Output of a DFT surrogate for materials that may not exist (not simulated directly):

ML-r²SCAN+rVV10 run on glassy B2O3–Ta2O5–TiO2 (53.4 mol% B2O3, 19 mol% Ta2O5, 27.6 mol% TiO2) (remark: a learned potential made the glass) finished: formation energy E_f = -2.76 eV per atom
ML-r²SCAN+rVV10 run on glassy Ti0.65Sc0.35O1.13N0.46 (remark: a learned potential made the glass) finished: formation energy E_f = -2.93 eV per atom
ML-r²SCAN+rVV10 run on glassy C78H13Si9 (2.128 g/cc) (remark: a learned potential made the glass) finished: formation energy E_f = 0.44 eV per atom
ML-r²SCAN run on melt-quenched amorphous Ta55Nb34Sr11 (remark: a learned potential made the glass) finished: formation energy E_f = 0.32 eV per atom
ML-r²SCAN+rVV10 run on glassy Hf0.77Lu0.23O1.49N0.26 (remark: a learned potential made the glass) finished: formation energy E_f = -3.43 eV per atom
ML-r²SCAN+rVV10 run on glassy Se54Ag46 (remark: a learned potential made the glass) finished: formation energy E_f = -0.02 eV per atom
ML-r²SCAN+rVV10 run on glassy MgO–TiO2–Y2O3–SiO2 (47.3 mol% MgO, 30.8 mol% TiO2, 9.9 mol% Y2O3, 12.1 mol% SiO2) (remark: a learned potential made the glass) finished: formation energy E_f = -3.27 eV per atom
ML-r²SCAN run on melt-quenched amorphous Fe71Co16Ta13 (remark: a learned potential made the glass) finished: formation energy E_f = 0.10 eV per atom
ML-r²SCAN+rVV10 run on glassy B0.69Al0.26Si0.05O0.76N0.51 (remark: a learned potential made the glass) finished: formation energy E_f = -1.97 eV per atom
ML-r²SCAN+rVV10 run on glassy SnO2-SiO2-Ga2O3 (molar ratio 78.8:17.6:3.6) (remark: a learned potential made the glass) finished: formation energy E_f = -1.93 eV per atom
ML-r²SCAN+rVV10 run on amorphous Si46Al27Zr27 oxynitride with 38% N (remark: a learned potential made the glass) finished: formation energy E_f = -2.42 eV per atom
ML-r²SCAN+rVV10 run on glassy B2O3–Na2O–SiO2 (44.4 mol% B2O3, 26.5 mol% Na2O, 29.1 mol% SiO2) (remark: a learned potential made the glass) finished: formation energy E_f = -2.56 eV per atom